Machine-learning estimates, not calculations

beta-Si3N4 (P63/m), nearest-neighbour configuration of the Mn_i defect and interstitial H / ML-HSE06 / charge-neutral pair binding energy 2.38 eV
monoclinic HfO2, complex of an extra, interstitial chromium atom and an oxygen interstitial / ML-estimated HSE06 / defect-pair binding energy for Cr_i(+4) + O_i(0) → Cr_i–O_i(+4) 0.42 eV
rutile TiO2, P on the O sublattice with substitutional B on the Ti site as its nearest neighbour / estimated HSE06 / binding energy of the neutral pair 3.21 eV
zinc-blende SiGe, nearest-neighbor pair of a N atom at an interstitial site and substitutional Ag on the Ge sublattice, an ordered alloy / ML-HSE06 / pair binding energy at total charge -1 0.99 eV
wurtzite GaN, Mg on the Ga sublattice in the first coordination shell of a vacant N site / estimated HSE06 / binding energy at E_F = mid-gap 0.95 eV
diamond, O on C's site next to interstitial Be / surrogate HSE06 / reaction energy gain for O_C(-1) + Be_i(0) → O_C–Be_i(-1) 4.25 eV
BN (F-43m), Be on B's site next to W on B's site / surrogate HSE06 / binding energy (positive if they attract) (between neutral defects) 5.27 eV
zinc-blende InP, Al_In-Sr_In pair / ML-predicted HSE06 / binding energy (positive if they attract) (Al_In(0) + Sr_In(+1) → Al_In–Sr_In(+1)) 0.19 eV
InGaZnO4 (P2/m), Mg on In's site next to Si on In's site, an ordered alloy / ML-predicted HSE06 / binding energy (positive if they attract) (Mg_In(+1) + Si_In(+1) → Mg_In–Si_In(+2)) 0.26 eV
α-Al2O3, Sc atom occupying an Al site next to Sc replacing an Al atom / ML-estimated HSE06 / binding energy of the -2 complex 1.1 eV
hafnon (HfSiO4), complex of Re substituting for Hf and Ta substituting for Si / ML-HSE06 / binding energy (positive if they attract) (Re_Hf(+1) + Ta_Si(+1) → Re_Hf–Ta_Si(+2)) 0.03 eV
zinc-blende GaAs, extra H atom between lattice sites directly beside the Ti_Ga substitutional defect / ML-HSE06 / reaction energy gain for Ti_Ga(0) + H_i(-1) → Ti_Ga–H_i(-1) 0.45 eV
4H-SiC (P63mc), Bi on Si's site next to Mg on Si's site / ML-HSE06 / binding energy (positive if they attract) (between neutral defects) 2.53 eV
B4 ZnO, complex of N at an interstitial site and Zr occupying one Zn site at nearest-neighbour separation / ML-HSE06 / binding energy for Zr_Zn(+2) + N_i(0) → Zr_Zn–N_i(+2) 0.43 eV
Hf0.5Zr0.5O2 in hafnia's polar orthorhombic form, with Hf and Zr in alternate (001) planes, complex of beryllium at a zirconium site and interstitial hydrogen / surrogate HSE06 / neutral-state association energy 5.08 eV
monoclinic Ga2O3, nearest-neighbor pair of a missing Ga atom and Re replacing a Ga atom / ML-estimated HSE06 / binding energy (positive if they attract) (Re_Ga(+2) + v_Ga(-2) → Re_Ga–v_Ga(0)) 2.99 eV
bixbyite In2O3, chlorine interstitial beside substitutional molybdenum on the indium sublattice / surrogate HSE06 / binding energy (Fermi level at mid-gap) -0.86 eV
molybdenite (MoS2) (P63/mmc), Ag on Mo's site next to Br on S's site / ML-estimated HSE06 / binding energy with the Fermi level at the conduction band's bottom 1.47 eV
diamond cubic Si, single Na interstitial paired with one Si atom in an interstitial position at nearest-neighbour distance / surrogate HSE06 / binding energy of the complex formed via Na_i(+1) + Si_i(+2) → Na_i–Si_i(+3) -0.43 eV
rock-salt MgO, Be_Mg substitutional defect adjacent to a single Co interstitial / surrogate HSE06 / binding energy (positive if they attract) (Fermi level at the valence band's top) 0.82 eV
wurtzite AlN (P63mc), As_Al-Mo_Al complex / ML-estimated HSE06 / Fermi-level-dependent binding energy at mid-gap -0.03 eV
monoclinic ZrO2, nearest-neighbor pair of a Co_i interstitial and Sc replacing a Zr atom / ML-estimated HSE06 / binding energy (positive if they attract) (Sc_Zr(-1) + Co_i(-1) → Sc_Zr–Co_i(-2)) 0.12 eV
zinc-blende ZnS, interstitial N atom and one C atom in an interstitial position on neighbouring sites / ML-HSE06 / reaction energy gain for C_i(+1) + N_i(0) → C_i–N_i(+1) 2.97 eV
α-quartz SiO2, single C interstitial with the O monovacancy as its nearest neighbour / surrogate HSE06 / energy released by the reaction v_O(+2) + C_i(+1) → v_O–C_i(+3) -0.35 eV